| Formula | Space group | Method | Static permittivity |
|---|---|---|---|
| C$_{13}$H$_{14}$O$_4$ | P-1 | ML-r2SCAN+U and HSE06 | 3.81 |